Estimates for ideal, clean interfaces

Q: What does estimated r²SCAN+rVV10 give for α-W(111)/BaO₂(001) (remark: this method failed a lab check: work of separation)?
A: The work per unit area to separate the interface into two free surfaces is 4.4 J/m².

Task: estimate the estimated r²SCAN+rVV10 result for GaGeTe(0001)/SiO₂(001) (P4₁2₁2).
Answer: work per unit area to separate the interface into two free surfaces 0.57 J/m²

Task: estimate the estimated r²SCAN+rVV10 result for R-3m B(10-11) on P63/mmc WSe2(0001).
Answer: work per unit area to separate the interface into two free surfaces 0.7 J/m²

Q: What does estimated r²SCAN+rVV10 give for Pm-3m TiIr3(100) on I-4 Ti3Ge(110)?
A: The work per unit area to separate the interface into two free surfaces is 4.96 J/m².